About these data: all values are estimated by a machine-learned model of the named method and are neither calculated nor measured. Some random noise has been added.

In the case of a defect pair in germanium with Be at a site normally held by Ge next to Mn on the Ge sublattice, the binding energy (cost of moving the two defects far apart, all species neutral) from ML-estimated HSE06 is -0.08 eV.
The ML-estimated HSE06 prediction for the neutral-interstitial binding energy of a vacancy with three Zn on neighbouring lattice sites in Si (Fd-3m) with an interstitial N atom attached is 3.0 eV.
Entry for a complex of an extra Nb atom between lattice sites and Bi at a site normally held by Si at nearest-neighbour separation in silicon: ML-estimated HSE06 binding energy (drop in energy from two distant neutral defects to one neutral pair) = about 0.3 eV.
ML-estimated HSE06 neutral-pair binding energy (positive when the pair is more stable than its separate neutral parts) for the Fe_i defect directly beside a single O atom replacing Si in SiGe (F-43m): about 1.7 eV.
The ML-estimated HSE06 result for the neutral complex binding energy of a defect pair in SiGe (F-43m) with one Li atom in an interstitial position next to the Fe interstitial is 1.04 eV.
Modelling the nearest-neighbour configuration of Na occupying one Ge site and a single Be atom replacing Si in SiGe (F-43m) with ML-estimated HSE06, one finds that the pair binding energy (neutral charge states, negative if unbound) is about 1.6 eV.
For the pair dissociation energy (energy needed to split the neutral pair into isolated neutral defects) of one Zn atom in place of a host Ge atom in the first coordination shell of Be on the Ge sublattice in SiGe (F-43m), ML-estimated HSE06 yields 0.8 eV.
If ML-estimated HSE06 is used for a cluster of two Te and one In substituted next to a vacancy in Ge (Fd-3m), the resulting total complex binding energy (summed formation energies of the neutral constituents minus that of the neutral cluster) is about 5.7 eV.
For a system consisting of Cu at an interstitial site added to a vacancy whose nearest neighbours include two Bi in Ge (Fd-3m) (remark: all defects neutral), the ML-estimated HSE06 interstitial trapping energy is 2.47 eV.
The short answer is that the ML-estimated HSE06 pairwise binding energy for the F_Si substitutional defect and the Li_i defect in adjacent positions in the silicon lattice (remark: all defects neutral) is 1.52 eV.
We report the ML-estimated HSE06 capture energy (drop in energy on adding one neutral interstitial to the neutral cluster) for Pt at an interstitial site held at a complex of one vacancy and three Mg on adjoining lattice sites in germanium as about 2.3 eV.
Within ML-estimated HSE06, the association energy (energy released on pairing, with all species neutral) for Ru on the Si sublattice and Y at a site normally held by Si on neighbouring sites in SiGe, ordered as zinc blende (the real alloy is random) comes to about 1.0 eV.
Entry for the Sb-on-Ge substitution and one Nb atom in place of a host Ge atom in adjacent positions in the SiGe lattice: ML-estimated HSE06 pair stabilization energy (energy saved by combining two neutral defects into a neutral complex) = about 0.7 eV.
